Values estimated by a neural network for materials that may not exist (not first-principles results)

ML-r2SCAN+rVV10 gives Zr2Nb2AgRh4Se2S14 in C2/m a net magnetization of 0.001 μB/atom.
ML-r2SCAN+SOC predicts that Ba4OS3 in Pmm2 has a CB spin splitting of 0.0 meV.
ML-r²SCAN predicts that Pr2FeRu3 in P4332 has a volume per atom of 18.8 Å³ per atom.
ML-r2SCAN+SOC predicts that Rb2TiTeO6 in R3 has a CB spin splitting of 0.0 meV.
ML-r²SCAN gives Ta2W3Ni in R-3m a transport spin polarisation of -1 %.
ML-r²SCAN gives Sr9Hf3MgZn2O18 in P-1 a F_vib including zero-point energy at 600 K of -90 meV atom⁻¹.
ML-r²SCAN predicts that ZnGe2MgNi in P-6m2 has a spectral reflectance R(λ) at 450 nm of 59.3 %.
ML-r²SCAN gives CaNaSb in Pnma (evaluated at temperature T = 300 K) a tunnelling contribution as a percentage of thermal conductivity of 5.5.
ML-r2SCAN+U shifted to the HSE06 gap gives CoGa5(PO4)6 in R3 a maximum theoretical PV efficiency for a 0.5-micrometer-thick absorber (direct absorption only) of 3.0 %.
ML-r²SCAN predicts that SrInVO5 in C2/c has an elastic tensor component C33 of 158 GPa.
ML-r²SCAN predicts that YV2Al4 in I4/mmm has an elastic tensor component C33 of 221 GPa.
ML-r2SCAN+rVV10 shifted to the HSE06 gap gives Zr7Sn7H12Br4O16 in P-1 an estimated onset–gap separation (E_onset − E_gap) of 0.265 eV.
ML-r2SCAN+U shifted to the HSE06 gap gives Ca6V6Sn3O23 in P-1 an energy at which direct absorption first reaches 1 per micrometre of 1.72 eV.
ML-r2SCAN+rVV10 shifted to the HSE06 gap predicts that SmGeI3Br2 in P31m has a refractive index n (λ → ∞) of 2.26.
ML-r2SCAN+U gives BeMnSeO6 in P312 an estimated volume deformation potential of the band gap aV of -4.58 eV.
ML-r²SCAN predicts that Ca8Lu4Ta3NbO24 in P-1 (evaluated at temperature T = 300 K) has a median group velocity of heat-carrying phonons of 3.13 km s⁻¹.
ML-r²SCAN gives CaSrCu2 in Fm-3m an ε2^inter(1.25 eV) of 5.08.
ML-r2SCAN+rVV10 predicts that Al3Sc(111) on BaO-ended BaSnO3(001) (cubic perovskite structure) (remark: this method failed a lab check) has a contact angle of 113 degrees.
ML-r²SCAN gives MoCoRu2 in Ama2 a DOS at the Fermi level of 0.76 per eV per atom.
ML-r2SCAN+rVV10 gives Cmcm NiB(010) on Pm-3m ScPt3(100) a ΔΦ (NiB relative to ScPt3) of 0.03 eV.
ML-r2SCAN+rVV10 predicts that lead disulfide in Fdd2 has a volume per atom of 27.2 Å³ per atom.
ML-r²SCAN predicts that CdAgAs in Pnma has a spectral reflectance R(λ) at 450 nm of 51.5 %.
ML-r²SCAN gives Al3Fe5CoPd2 in P-1 a largest local spin moment inside an integration sphere of 2.85 μ_B.
ML-HSE06 predicts that Zn2Mn3O8 in P63mc has an index of refraction (n) of 2.40.